Machine-learning estimates, not calculations

Compound  Space group  System  Theory  Remark  Result
beta-Si3N4  P63/m  Be_Si substitutional defect in the first coordination shell of C substituting for N  ML-estimated HSE06  -  charge-conserving binding energy for Be_Si(0) + C_N(+1) + h⁺ → Be_Si–C_N(+2) 3.05 eV
cubic Sc2O3  Ia-3  Mg-on-Sc substitution as a nearest neighbour of C substituting for Sc  ML-predicted HSE06  shallow levels aren't counted  +2/+1 level below the conduction band minimum 5.19 eV